Estimates, from a fitted model

For each compound: ML-estimated hardness [gigapascals]; ML-estimated characteristic Debye temperature [K]; ML-estimated isotropic shear modulus [gigapascals]; ML-estimated melting point T_m [K]; ML-estimated bulk modulus B [GPa]
TaWMoSe | 5.1, 251, 62, 2105, 138
Pt0.24Ru0.76 | 3.10, 451, 164, 2295, 301
LaGa3 | 2.59, 287, 39.4, 1394, 67
SiFeAlB2 | 12.6, 724, 122, 1481, 169
BAs0.1Rh | 15.1, 498, 112, 1788, 259
NbAg12 [I4/mmm] | 1.99, 202, 29.9, 1109, 103
Nb1.58Ir0.42 | 6.5, 365, 96, 2391, 231
CrMnRh4Ge2 | 5.9, 318, 72, 1591, 201
BaFeGe | 3.40, 192, 18.9, 1221, 35.4
NiBi2O4 | 3.38, 252, 30.3, 1324, 66
TaNbMoTi | 3.92, 302, 57, 2130, 177
La2.8Ho0.2NbO7 | 6.3, 412, 64, 2297, 112
CaMn4Ni3O12 | 13.1, 626, 104, 1694, 204
Ir0.4Pt0.6 | 1.48, 312, 121, 2113, 307
BaMnS2N7 | 2.58, 271, 16.4, 853, 36.7
Ca2LaCu2TaO8 | 7.2, 441, 77, 1811, 123
In0.28B3Rh6.72 [P6_3mc, hexagonal] | 7.7, 358, 77, 1614, 246
SrYCuO3 | 5.6, 356, 39.9, 1837, 100
Zr0.84Ta0.16 | 1.99, 229, 36.0, 1809, 96
Zr3SiC2 [P6_3/mmc, hexagonal] | 5.3, 595, 123, 2755, 174
CeFeO4 [Pbam] | 9.1, 445, 64, 1709, 149
Ru0.801Fe0.089Os0.08Ir0.03As2 | 9.5, 433, 100, 1443, 155
Ni5O | 3.09, 405, 71, 1501, 190
Ga0.7B0.3 | 6.2, 376, 54, 664, 95